Approximate values from a learned model for known or invented materials (not first-principles results)

[ML-r2SCAN with hybrid band edges] GaN–amorphous Ga₀.₇La₀.₃O₀.₉₁N₀.₃₉ interface (remark: a learned potential made the glass; this method failed a lab check): electron barrier = 0.68 eV
[ML-r2SCAN, quasi-harmonic to first order] V₂CrSi (space group F4̄3m, cubic): mean linear thermal expansion at 300 K by r2SCAN = 7.6 10⁻⁶/K
[ML-r2SCAN meta-GGA] RbHf₆Se₈ (space group P3̄, trigonal): shear modulus = 40.3 GPa
[ML-r2SCAN+rVV10] Rb2BaI4 (space group I-42d): shear modulus = 8.0 GPa
[ML-DFT (PBEsol)] Sr2CaAu2 (space group P4/mbm): estimated band gap = 0.00 eV
[ML-r2SCAN+rVV10] 2L-CrSbS₃ (remark: this method failed a lab check): work of separation = 0.328 J/m²
[ML-r2SCAN meta-GGA] Ca5Te3O14 (space group Cmce): electron effective mass = 0.53 m_e
[ML-r2SCAN meta-GGA] PtAuZnGa₃ (space group P4/nmm, tetragonal), (1 0 3) surface: work function = 4.45 eV
[ML-r2SCAN meta-GGA] Ba₂Zn₃ (space group P3̄m1, trigonal): estimated band gap = 0.00 eV
[ML-r2SCAN with HSE06 band edges] Na₁₄Ca₂O₉ (space group P3̄, trigonal), V_O center, in the growth environment that most promotes this defect (remark: further charges may be stable): formation energy with Fermi level in mid gap = 0.08 eV
[ML-r2SCAN+U] KTi₂Br₇ (space group P2/m, monoclinic) (remark: without LO-TO splitting): highest zone-center phonon = 293 cm-1
[ML-r2SCAN+rVV10] KNbO₃(010) deposited on trigonal GeO₂(101̄0) (remark: this method failed a lab check): work of separation = 2.06 J/m²